Estimates, from a fitted model

# ML-estimated volume per atom [Å^3]; ML-estimated thermal conductivity k [W/mK]; ML-estimated coefficient of thermal expansion [10⁻⁶ K⁻¹]
V6Mo: 14.03 32 8.3
HgNaO4V: 13.76 1.6 17.1
Li4Fe3Ge: 13.53 11 23.0
SrEr3Al7O16: 10.54 4.1 8.0
H5MnC3Cl3O2: 14.04 1.6 23.6
C3Eu2Na2O9: 12.90 2.8 18.5
RbCa0.93In0.07Cl2.25Br0.75: 31.5 1.0 29.1
N6Sc3Ta2: 11.59 13 7.8
HoI4: 42.8 0.74 29.3
AgCl6H2OP: 21.4 0.49 29.6
Rb3ErCl6: 34.2 0.9 31.5
CeFeO6SrW: 12.78 2.1 10.5
MnMo2N7Ni: 12.79 8 8.2
Ba3BrFeTe4 (Pnma, #62): 35.4 0.64 18.4
BCdF6Li: 11.91 2.1 18.4
Ba2InO6Sn: 14.34 6.6 9.6